Estimated by a model fitted to DFT

{"compound": "ferroelectric orthorhombic HfO2", "system": "Fe at a Hf site paired with Te on the O site", "method": "estimated HSE06", "fixed-charge binding energy for Fe_Hf(-1) + Te_O(+2) → Fe_Hf–Te_O(+1) [eV]": 1.69}